| Compound | Symmetry | System | Theory | Remark | Result |
|---|---|---|---|---|---|
| Ag₁₄Cl₃₀Cs₇InNa₈ | P1, No. 1 | carriers: holes | ML-HSE06 with spin-orbit coupling where it matters, averaged at 300 K, over all directions | - | average hole effective mass (HSE06) 1.4 mₑ |
| CaSiO3 | P-1 | La on Ca's site, in the growth that favours it most | ML-r2SCAN with HSE06 band edges | further charges may be stable | E_form (EF at midgap) -0.7 eV |
| ScCoSn₄ intermetallic | I4/mcm, No. 140 | - | ML-r²SCAN | - | plasma frequency 2.8 eV |
| interface between Hf(0001) and Al-terminated LiAlO₂(101) | - | - | ML-r2SCAN+rVV10 with HSE06 band edges | - | electron injection barrier 2.4 eV |
| Au₂In₅Lu₂MgZn | P4/mbm, No. 127 | - | ML-r²SCAN | - | predicted energy gap 0.0 eV |
| B₄C₅Sc₂Ti₅ | P2/m, No. 10 | - | ML-r²SCAN | - | predicted energy gap 0.0 eV |
| KCl(100) covered by Li₂O(111) | - | - | ML-r2SCAN+rVV10 with HSE06 band edges | - | valence band offset (Li₂O relative to KCl) 2.3 eV |
| a-Si₂₅.₇Al₈.₆Y₄.₇O₄₀.₉N₂₀.₂ | - | - | ML-HSE06 | a learned potential made the glass | predicted electronic band gap taking tail states into account 4.6 eV |
| copper zinc sulfide Cu₃ZnS₈ | R3̄, No. 148 | - | ML-r²SCAN | - | predicted energy gap 0.0 eV |
| iron gold chromium oxide FeAu₂CrO₄ | C2, No. 5 | at 300 K | ML-r2SCAN+U | - | κ_lat without phonon-isotope scattering 18 W m⁻¹ K⁻¹ |
| interface between TiAl(101) and S-terminated Ti₂SC(0001) | - | - | ML-r2SCAN+rVV10 | this method failed a lab check | interface separation energy 2.8 J/m² |
| magnesium selenide MgSe | P6₃mc, No. 186 | interstitial Mg diffusion, ion charge: 2, path: the easiest | ML-r2SCAN+rVV10 on a learned potential's paths | - | diffusion barrier 0.7 eV |
| a-Al₃₃Ti₅.₈O₆₁.₂ | - | - | ML-r2SCAN with HSE06's shift | a learned potential made the glass; this method failed a lab check | predicted E_Tauc 4.3 eV |
| sodium aluminum vanadium oxide NaAlV₃O₈ | R3̄m, No. 166 | - | ML-r2SCAN+U | - | predicted energy gap 1.1 eV |
| amorphous germanium-tellurium-selenium (51 at.% Ge, 20 at.% Te and 29 at.% Se) | - | - | ML-r2SCAN+rVV10 | a learned potential made the glass | Young's modulus of elasticity 31 GPa |
| amorphous SiO₂/HfO₂ stack with an oxide layer whose cations are 50% boron and 50% vanadium | - | - | ML-r²SCAN | a learned potential made the glass; this method failed a lab check; the HfO2 is largely crystalline | shift in threshold voltage -0.19 V |
| Er₃Si₅ on ZnO(101̄0) | - | - | ML-r2SCAN with HSE06 band edges | this method failed a lab check; 4f levels left out | electron injection barrier -0.4 eV |
| scandium thorium sulfide Sc₂ThS₅ | Ibam, No. 72 | - | ML-HSE06 | - | predicted energy gap 2.0 eV |
| Br₂Dy₂Ge(0001) surface | R3̄m, No. 166 | - | ML-r2SCAN+rVV10 | 4f levels left out | valence band maximum below the vacuum level 4.7 eV |
| amorphous As13Se87 | - | - | ML-r2SCAN+D3 | a learned potential made the glass | formation energy per atom 0.1 eV/atom |
| CsF(100) covered by ScNiBi(110) | - | - | ML-r2SCAN+rVV10 with HSE06 band edges | - | valence band offset (ScNiBi relative to CsF) 6.2 eV |
| Cu₂Au₃Zn intermetallic | Cmmm, No. 65 | - | ML-r²SCAN | - | predicted energy gap 0.0 eV |
| AsO₆PdTa(100) surface | Amm2, No. 38 | - | an ML model of the study of adsorption in HSE06+D4 (starting from r2SCAN's structures) | - | adsorption energy E_ads of CO calculated using HSE06 with the D4 dispersion correction -1.2 eV |
| junction between InₓGa₁₋ₓP (x = 0.125) and In₀.₈₁₂₅Al₀.₀₆₂₅Ga₀.₁₂₅As₀.₂₅P₀.₇₅ on a (110) GaAs substrate | - | - | ML-HSE06 + SOC | this method failed a lab check | conduction band offset (In₀.₈₁₂₅Al₀.₀₆₂₅Ga₀.₁₂₅As₀.₂₅P₀.₇₅ relative to In₀.₁₂₅Ga₀.₈₇₅P) -0.3 eV |